Estimates for ideal, clean interfaces

| Formula | Method | Remark | Work of separation [J/m²] |
|---|---|---|---|
| YTaO4(001)/WO3(001) | ML-r²SCAN+rVV10 | - | 0.73 |
| Cmcm YGe3(001) on I41md NbAs(103) | ML-r²SCAN+rVV10 | - | 1.67 |
| Ti3Al(0001)/GeSb2Te4(0001) | ML-r²SCAN+rVV10 | this method failed a lab check: work of separation | 1.67 |
| CaS(100)/SrBi2Ta2O9(100) | ML-r²SCAN+rVV10 | - | 1.14 |
| Pd3Sn(100)/NiSb(0001) | ML-r²SCAN+rVV10 | - | 3.39 |
| LiPb(11-20)/PbS(110) | ML-r²SCAN+rVV10 | this method failed a lab check: work of separation | 0.82 |
| Cr(110)/hexagonal CdSe(11-20) | ML-r²SCAN+rVV10 | this method failed a lab check: work of separation | 1.79 |
| HfW2(110)/CdZnTe2(112) [zincblende (110)] | ML-r²SCAN+rVV10 | this method failed a lab check: work of separation | 2.27 |
| B6As(10-11)/LiI(110) | ML-r²SCAN+rVV10 | - | 0.73 |
| Pnma PtSi(100) on Fm-3m ErAs(100) | ML-r²SCAN+rVV10 | - | 1.75 |
| Ni3B(010)/RbPrSe2(0001) | ML-r²SCAN+rVV10 | this method failed a lab check: work of separation | 0.59 |
| La(111) on NiGe(011) (MnP structure) | ML-r²SCAN+rVV10 | this method has passed no lab check, and failed one on pairs that react | 3.05 |